Q: What does ML-GW (G0W0 from r2SCAN) give for ScSeF (space group Cmcm)?
A: The estimated band gap is 3.24 eV.

Task: estimate the ML-HSE06 hybrid DFT result for tetragonal Mg₆CrFePd₅S₉ (space group I-42m).
Answer: estimated band gap 0.10 eV

Task: estimate the ML-HSE06 hybrid DFT result for monoclinic C₁₄H₁₄Br₂NbO₄ (space group C2/c).
Answer: estimated band gap 2.35 eV

Task: estimate the ML-HSE06 hybrid DFT result for triclinic SbHgN (space group P-1).
Answer: estimated band gap 0.00 eV

Task: estimate the ML-HSE06 hybrid DFT result for rhombohedral Ir₄Sb₉As₃ (space group R3).
Answer: estimated band gap 0.70 eV

Q: What does ML-HSE06 hybrid DFT give for Cu(O2)2(SO4)2 (space group P-1)?
A: The estimated band gap is 1.89 eV.

Task: estimate the ML-HSE06 hybrid DFT result for monoclinic CaIn₂P₂ (space group P2₁/c).
Answer: estimated band gap 1.60 eV

Q: What does ML-HSE06 hybrid DFT give for orthorhombic La₄NiTe₃ (space group Cmmm)?
A: The estimated band gap is 0.00 eV.

Task: estimate the ML-HSE06 hybrid DFT result for tetragonal LiB₅O₂N₄ (space group P4₂nm).
Answer: estimated band gap 5.51 eV

Q: What does ML-HSE06 hybrid DFT give for hexagonal La₁₂Al₄B₂S₃ (space group P-6c2)?
A: The estimated band gap is 0.00 eV.

Task: estimate the ML-HSE06 hybrid DFT result for hexagonal Cd₂In₂O₅ (space group P6₃/mmc).
Answer: estimated band gap 1.64 eV

Q: What does ML-HSE06 hybrid DFT give for monoclinic SnOSe (space group C2/m)?
A: The estimated band gap is 1.34 eV.

Task: estimate the ML-HSE06 hybrid DFT result for tetragonal Li₂Ga₃VO₈ (space group I-4m2).
Answer: estimated band gap 4.22 eV

Task: estimate the ML-DD-r2SCANH with spin-orbit coupling result for trigonal Hg₂ZnAs₂ (space group P3m1).
Answer: estimated band gap 0.04 eV

Q: What does ML-GW (G0W0 from r2SCAN) give for rhombohedral LiSr₄CeCd₄P₇ (space group R3m)?
A: The estimated band gap is 1.28 eV.

Q: What does ML-HSE06 hybrid DFT give for Cs4(SeO4)Te (space group Pmc21)?
A: The estimated band gap is 3.11 eV.

Task: estimate the ML-HSE06 hybrid DFT result for Ca2Ac4Cd3Ir3N6 (space group P42/mnm).
Answer: estimated band gap 0.00 eV

Q: What does ML-HSE06+D3 give for orthorhombic CsCaSb (space group Pnma)?
A: The estimated band gap is 2.20 eV.

Q: What does ML-HSE06 hybrid DFT give for tetragonal CeHfO₄ (space group I4₁/amd)?
A: The estimated band gap is 3.38 eV.

Task: estimate the ML-HSE06 hybrid DFT result for hexagonal SbB₃O₆ (space group P6₃).
Answer: estimated band gap 5.66 eV

Q: What does ML-HSE06 hybrid DFT give for cubic CaNiSb₆ (space group Pn-3)?
A: The estimated band gap is 0.00 eV.

Q: What does ML-HSE06+D3 give for monoclinic LaGd₃S₆ (space group P2₁/m)?
A: The estimated band gap is 1.88 eV.

Task: estimate the ML-HSE06 hybrid DFT result for tetragonal Pd₅BaS (space group P4/mmm).
Answer: estimated band gap 0.00 eV

Task: estimate the ML-HSE06 hybrid DFT result for monoclinic Lu₂NiO₄ (space group P2₁).
Answer: estimated band gap 4.29 eV

Q: What does ML-HSE06 hybrid DFT give for triclinic Sr₂₃MnNb₄O₃₂ (space group P1)?
A: The estimated band gap is 1.37 eV.

Task: estimate the ML-HSE06 hybrid DFT result for CuMg2WO6 (space group P1).
Answer: estimated band gap 3.34 eV

Q: What does ML-HSE06 hybrid DFT give for rhombohedral FrNiTaO₄ (space group R-3)?
A: The estimated band gap is 5.04 eV.

Task: estimate the ML-GW (G0W0 from r2SCAN) result for monoclinic RbSeO₂F (space group P2₁/m).
Answer: estimated band gap 6.62 eV

Q: What does ML-HSE06 hybrid DFT give for monoclinic CaMgCl₄ (space group P2/c)?
A: The estimated band gap is 6.82 eV.

Task: estimate the ML-HSE06 hybrid DFT result for Au2ScGa (space group Fm-3m).
Answer: estimated band gap 0.00 eV

Task: estimate the ML-HSE06 hybrid DFT result for tetragonal Mg₃Cd₃In₃Cu₃Te₁₃ (space group I-4).
Answer: estimated band gap 1.18 eV

Task: estimate the ML-HSE06 hybrid DFT result for tetragonal Sn₂(PO₄)Cl (tin(II) chloride phosphate) (space group P4₃).
Answer: estimated band gap 3.97 eV